Estimates, from a fitted model

Each compound, then its ML-estimated relative permittivity
Ba2Si2PbSeO10 | 11
CeV0.3P0.7O4 (I4_1/amd) | 11
HgInCO4(OH) | 11
CaZrNb2O8 | 26
GeHgO3 | 12
Sr3Ge2O7 | 10
Ba1.3Ca0.7YbNbCe0.018O6.036 | 33
K9PrSc4P6O27 | 10
MnBaO2 | 16
Ba0.06Eu0.94O | 29
NaI0.98Br0.02O4 | 9
InSnTe (R-3m) | 17
EuCoSeO | 14
Mg2C | 15
Ba1.99Sr0.01TbTaCe0.018O6.036 | 35
Sr4GdSi3B3O16 | 10